Machine-learning estimates, not calculations

formula & method & remark & work per unit area to separate the interface into two free surfaces [J m⁻²] \\
\hline
orthorhombic Rh$_2$S$_3$ (010) deposited on cubic BAs (110) & ML-predicted r2SCAN+rVV10 & - & 1.88 \\
orthorhombic Ag$_2$SO$_4$ (011) deposited on tetragonal Ga$_2$AsP (112) [zincblende (110)] & ML-predicted r2SCAN+rVV10 & - & 1.31 \\
Immm V3B4(001) on Fm-3m CaO(100) & ML-predicted r2SCAN+rVV10 & this method failed a lab check: work of separation & 0.84 \\
trigonal Ni$_2$In$_3$ (10$\bar{1}$0) deposited on tetragonal K$_2$PdCl$_4$ (100) & ML-predicted r2SCAN+rVV10 & this method failed a lab check: work of separation & 0.44 \\